Q: What does ML-BEEF-vdW, on RPBE's structures give for SrYHfMg4Rh4(0001) surface (space group P-6c2, hexagonal)?
A: The energy of adsorption E_ad of chlorine at the BEEF-vdW level is -2.6 eV.